compound & method & remark & estimated optical band gap (Tauc) [eV] \\
\hline
a-HfBSiOx (Hf:B:Si = 68:21:11) & ML-r2SCAN with HSE06's shift & a learned potential made the glass; this method failed a lab check & 5.72 \\
a-BaLaHfOx (Ba:La:Hf = 72:19:9) & ML-r2SCAN with HSE06's shift & a learned potential made the glass; this method failed a lab check & 3.99 \\